Estimates for ideal, clean interfaces

1. Ag3Sn(100) (Pmmn) on a KErTe2(11-20) (R-3m) substrate: surrogate r2SCAN+rVV10 (remark: this method failed a lab check: work of separation) ideal work of separation 0.74 J/m2
2. GaAs(110) (F-43m) on a Ba2ZnAs2(010) (Ibam) substrate: surrogate r2SCAN+rVV10 ideal work of separation 0.54 J/m2
3. P63/mmc WSe2(0001) on P-6c2 BaTiSi3O9(0001): surrogate r2SCAN+rVV10 ideal work of separation 0.29 J/m2
4. Nb2Se3(10-1) (P2_1/m) on a TaP(101) (I4_1md) substrate: surrogate r2SCAN+rVV10 ideal work of separation 0.83 J/m2
5. Al(110) (Fm-3m) on a TiN(100) (Fm-3m) substrate: surrogate r2SCAN+rVV10 ideal work of separation 1.18 J/m2
6. Be(0001) on Al2O3(11−20) (corundum structure): surrogate r2SCAN+rVV10 (remark: this method failed a lab check: a work of adhesion's change between two substrates) ideal work of separation 1.16 J/m2
7. BeSe(110) (F-43m) on a BP(110) (F-43m) substrate: surrogate r2SCAN+rVV10 ideal work of separation 0.79 J/m2
8. I4/mcm Ta2B(101) on P-421c Pd4S(110): surrogate r2SCAN+rVV10 ideal work of separation 5.2 J/m2
9. Nb(100) (Im-3m) on a Sr4P2O(101) (I4/mmm) substrate: surrogate r2SCAN+rVV10 (remark: this method failed a lab check: work of separation) ideal work of separation 1.5 J/m2
10. CsF(100) (Fm-3m) on a Ga2Te5(121) (I4/m) substrate: surrogate r2SCAN+rVV10 ideal work of separation 0.24 J/m2
11. TaB2(10-12) (P6/mmm) on an YbIn(111) (Pm-3m) substrate: surrogate r2SCAN+rVV10 ideal work of separation 2.78 J/m2
12. SrNbO3(010) (Pnma) on a TmAu(100) (Pm-3m) substrate: surrogate r2SCAN+rVV10 ideal work of separation 2.46 J/m2
13. R-3m NaScO2(10-14) on Pmn21 Te2SO7(010): surrogate r2SCAN+rVV10 ideal work of separation 0.26 J/m2
14. LaTe(100) (Fm-3m) on a MoB(001) (I4_1/amd) substrate: surrogate r2SCAN+rVV10 ideal work of separation 2.07 J/m2
15. PdTe(10-10) (P6_3/mmc) on a Sb2Te2Se(0001) (R-3m) substrate: surrogate r2SCAN+rVV10 (remark: this method failed a lab check: work of separation) ideal work of separation 0.28 J/m2
16. Be(0001) on Ta-ended Ta2N(10−11) (ε-Fe2N structure): surrogate r2SCAN+rVV10 (remark: this method has passed no lab check, and failed one on pairs that react) ideal work of separation 3.95 J/m2